ZrV3O8 (space group Pnnm); ML-PBEsol+U; ε∞ 7.03
potassium sodium phosphide KNa5P2 (space group Immm); ML-HSE06 hybrid DFT; predicted bandgap energy 0.63 eV
glassy gallium-antimony-selenium-sulfur (19 at.% Ga, 4 at.% Sb, 69 at.% Se and 8 at.% S); an ML model of a learned potential; mass per unit volume 4.34 g/cm3
zinc manganese selenide Zn3MnSe4 (space group I-42m); ML-r2SCAN meta-GGA; incompressibility 62 GPa
AcInSbAt3 (space group P-1), at 300 K; ML-r2SCAN+rVV10; monoisotopic lattice thermal conductivity 0.43 W/m-K
Sc3In on Ge(111); ML-r2SCAN with HSE06 band edges (remark: this method failed a lab check); φBn 0.37 eV
BaO (barium oxide) (space group Fm-3m), point defect Sm_Ba; ML-r2SCAN with HSE06 band edges (remark: further charges may be stable; 4f levels left out); (+/0) defect level above the top of the valence band 3.30 eV
glassy Hf18.8Al9.8La7.6O63.8; ML-r2SCAN+rVV10 (remark: a learned potential made the glass); Young modulus 126 GPa